Output of a DFT surrogate for known or invented materials

Crystal; Space group; Theory; Work function φ [eV]
Ca7 Ga4 In6(021) surface; No. 2; ML-r2SCAN meta-GGA; 3.24